Formula, Space group, Case, Theory, Result
MnPd3Te8, C2/m, (20-1) surface, an ML model of the study of adsorption in HSE06+D4 (starting from r2SCAN+rVV10's structures), CO adsorption energy (HSE06+D4) -0.26 eV
BRuV, "Pnma, orthorhombic", (101) face, an ML model of the study of adsorption in HSE06+D4 (starting from r2SCAN's structures), CO adsorption energy (HSE06+D4) -2.56 eV
CoH2La5, "Pbam, orthorhombic", (041) face, ML-r2SCAN, ΔE_CO* (r2SCAN) -2.60 eV
Co6VZn, "P4/mmm, tetragonal", (102) face, ML-r2SCAN, r2SCAN-calculated hydrogen adsorption energy ΔE_H -0.81 eV
Co7Fe5Nb2SiTi2, "Pm, monoclinic", (011) face, ML-RPBE, energy of oxygen adsorption with the revised Perdew–Burke–Ernzerhof (RPBE) functional -1.66 eV
KGdHfO4, P-421m, (100) surface, ML-r2SCAN, ΔE_HCOO* (r2SCAN) -0.89 eV
Bi4FeGa3O12, "R3c, rhombohedral", (11-23) face, an ML model of the study of adsorption in HSE06 (starting from r2SCAN's structures), CO adsorption energy (HSE06) -0.51 eV
HoNi2Si2, I4/mmm, (001) surface, an ML model of the study of adsorption in HSE06+D4 (starting from r2SCAN's structures), H2O adsorption energy (HSE06+D4) -1.06 eV
PSeTm2, "Pmmn, orthorhombic", (010) face, ML-RPBE, energy of nitrogen adsorption with the revised Perdew–Burke–Ernzerhof (RPBE) functional 0.18 eV
GeRh, "Pm-3m, cubic", (110) face, ML-RPBE, energy of oxygen adsorption with the revised Perdew–Burke–Ernzerhof (RPBE) functional 0.80 eV
In2KPd4Pt3, "Pna21, orthorhombic", (100) face, ML-r2SCAN, ΔE_CO* (r2SCAN) -2.13 eV
ThC2, I4/mmm, (001) surface, ML-RPBE, energy of nitrogen adsorption with the revised Perdew–Burke–Ernzerhof (RPBE) functional -0.59 eV